To the reader: each result here is what a machine-learned model estimates the named functional would give, not a calculation or measurement. Some random noise has been added.

If surrogate HSE06 is used for the Mo_B-Cu_i associate in h-BN, the resulting E_b (> 0 is attractive) for neutral defects is 1.87 eV.
Our surrogate HSE06 estimate of the E_bind for neutral defects (> 0 is attractive) for a Pt–Zn defect pair (Pt_N–Zn_Si) in sinoite (disilicon dinitride oxide) is about 3.2 eV.
Based on surrogate HSE06, the association energy (positive means attraction) for neutral pair from neutral constituents for Br on O's site next to vanadium on Ga's site in β-Ga2O3 (C2/m) is estimated at -1.1 eV.
The surrogate HSE06 Eb for neutral pair from neutral constituents (isolated defects minus complex) for a Zn vacancy paired with W in an interstitial position in IGZO (P2/m, ordered alloy phase) is 8.25 eV.
[surrogate HSE06] The pair binding energy (neutral defects, positive if bound) for a Be–Ru defect pair (Be_{Al}–Ru_{Al}) in corundum (aluminum oxide) is 0.9 eV.
As for a Sb–Li defect pair (Sb_O–Li_Zr) in monoclinic zirconia (P21/c), the pair binding energy (neutral pair from neutral constituents, > 0 is attractive) with surrogate HSE06 comes out at 5.72 eV.
At the surrogate HSE06 level, the pairing energy for neutral defects (energy cost of separating the pair) for the Nb–P complex (Nb_{i}–P_{As}) in zinc-blende AlAs (F-43m) is 0.98 eV.
Surrogate HSE06 | Br on O's site next to In on Sn's site in alpha-SnO (P4/nmm) | complex binding energy (neutral pair from neutral constituents, energy released on pairing) | 1.38 eV
Our surrogate HSE06 estimate of the E_bind for neutral defects (positive if bound) for a defect pair of a Cr interstitial and a vanadium interstitial in zinc blende BAs is about 0.8 eV.
In surrogate HSE06, the binding energy of the complex (neutral pair from neutral constituents, positive = bound) associated with a pair made of nickel at an interstitial site and platinum at an interstitial site in wurtzite ZnO is 2.0 eV.
With surrogate HSE06, the pairing energy (positive if bound) for neutral pair from neutral constituents for a substitutional lanthanum impurity at the zinc site paired with an oxygen self-interstitial in InGaZnO4 (IGZO) (#10, atomically ordered alloy) is 2.0 eV.
Within surrogate HSE06, the pair binding strength (energy by which the neutral pair lies below its separate neutral constituents) for monolayer WSe2 with Si at a site normally held by Se sitting right next to Sb occupying one Se site comes to about 0.6 eV.
